# ML estimates for real and hypothetical materials (not simulated directly)

Pd2Mg3Sc2 (space group C2/m) by ML-r2SCAN meta-GGA (remark: probably metallic, and in good metals electrons carry most of the heat) -> minimum lattice thermal conductivity 0.758 W/(m K)
PdRhNi6 (space group P4/mmm) by ML-r2SCAN meta-GGA (remark: probably metallic, and in good metals electrons carry most of the heat) -> minimum lattice thermal conductivity 1.30 W/(m K)
Bi3SrBa (space group Pnna) by ML-r2SCAN meta-GGA (remark: probably metallic, and in good metals electrons carry most of the heat) -> minimum lattice thermal conductivity 0.273 W/(m K)
HgOBi2 (space group R-3m) by ML-r2SCAN+rVV10 (remark: probably metallic, and in good metals electrons carry most of the heat) -> minimum lattice thermal conductivity 0.306 W/(m K)
CuIr8 (space group P-62m) by ML-r2SCAN meta-GGA (remark: probably metallic, and in good metals electrons carry most of the heat) -> minimum lattice thermal conductivity 1.02 W/(m K)
Zn3MnRh4Sr2 (space group P-4m2) by ML-r2SCAN meta-GGA (remark: probably metallic, and in good metals electrons carry most of the heat) -> minimum lattice thermal conductivity 0.676 W/(m K)
Sn6Cr2Ti (space group C222) by ML-r2SCAN meta-GGA (remark: probably metallic, and in good metals electrons carry most of the heat) -> minimum lattice thermal conductivity 0.652 W/(m K)
In2NiF6 (space group P-1) by ML-r2SCAN+U -> minimum lattice thermal conductivity 0.88 W/(m K)
AuMg4C2Ge (space group P-6m2) by ML-r2SCAN meta-GGA (remark: probably metallic, and in good metals electrons carry most of the heat) -> minimum lattice thermal conductivity 1.00 W/(m K)
La4BaAt5 (space group I4/m) by ML-r2SCAN+rVV10 (remark: probably metallic, and in good metals electrons carry most of the heat) -> minimum lattice thermal conductivity 0.257 W/(m K)
Sc4HfSiN4 (space group R-3m) by ML-r2SCAN meta-GGA (remark: probably metallic, and in good metals electrons carry most of the heat) -> minimum lattice thermal conductivity 1.73 W/(m K)
Ta13TlSnW6 (space group Pmn21) by ML-r2SCAN+rVV10 (remark: probably metallic, and in good metals electrons carry most of the heat) -> minimum lattice thermal conductivity 0.673 W/(m K)
BaAs2MgCo (space group P4/mmm) by ML-r2SCAN meta-GGA (remark: probably metallic, and in good metals electrons carry most of the heat) -> minimum lattice thermal conductivity 0.656 W/(m K)
Cu3Ni4Cr (space group I4/mmm) by ML-r2SCAN meta-GGA (remark: probably metallic, and in good metals electrons carry most of the heat) -> minimum lattice thermal conductivity 1.30 W/(m K)
Pt5Ni7Co14Ga10Hf28 (space group R-3m) by ML-r2SCAN meta-GGA (remark: probably metallic, and in good metals electrons carry most of the heat) -> minimum lattice thermal conductivity 0.832 W/(m K)
AgTh (space group Pnma) by ML-r2SCAN meta-GGA (remark: probably metallic, and in good metals electrons carry most of the heat) -> minimum lattice thermal conductivity 0.382 W/(m K)
CaSc3 (space group P-6m2) by ML-r2SCAN meta-GGA (remark: probably metallic, and in good metals electrons carry most of the heat) -> minimum lattice thermal conductivity 0.670 W/(m K)
Co2NiGe3 (space group Pnma) by ML-r2SCAN meta-GGA (remark: probably metallic, and in good metals electrons carry most of the heat) -> minimum lattice thermal conductivity 1.21 W/(m K)
Mo3Fe2AgSe12 (space group P-1) by ML-r2SCAN+U -> minimum lattice thermal conductivity 0.424 W/(m K)
GaRhGe2 (space group Cmcm) by ML-r2SCAN meta-GGA (remark: probably metallic, and in good metals electrons carry most of the heat) -> minimum lattice thermal conductivity 0.89 W/(m K)
In2Ag6La (space group P4/mmm) by ML-r2SCAN meta-GGA (remark: probably metallic, and in good metals electrons carry most of the heat) -> minimum lattice thermal conductivity 0.473 W/(m K)
Sr5S7 (space group P-1) by ML-r2SCAN+rVV10 -> minimum lattice thermal conductivity 0.588 W/(m K)
Al2Rh2LaB (space group P4/mmm) by ML-r2SCAN meta-GGA (remark: probably metallic, and in good metals electrons carry most of the heat) -> minimum lattice thermal conductivity 1.13 W/(m K)
Hg6Ag14In12Zn3 (space group Cmcm) by ML-r2SCAN meta-GGA (remark: probably metallic, and in good metals electrons carry most of the heat) -> minimum lattice thermal conductivity 0.409 W/(m K)